Approximate values from a learned model.

Formula & Symmetry & System & Functional & Surface energy [J/m2] \\
\hline
BaRh2SnSb & R-3m & (01-12) surface & ML-DFT-r2SCAN & 0.80 \\
IrMg$_{13}$PPt$_6$Ru$_7$ & P1, No. 1 & (103) surface & ML-DFT-r2SCAN & 1.67 \\